Estimates from a network trained on simulations for materials that may not exist (not simulated directly)

Crystal  Method  Remark  Estimated Tauc optical gap [eV]
a-(Al2O3)0.531(SiO2)0.438(Li2O)0.031  ML-r2SCAN with HSE06's shift  a learned potential made the glass; this method failed a lab check  5.97
a-(Al2O3)0.333(SiO2)0.56(GeO2)0.107  ML-r2SCAN with HSE06's shift  a learned potential made the glass; this method failed a lab check  5.50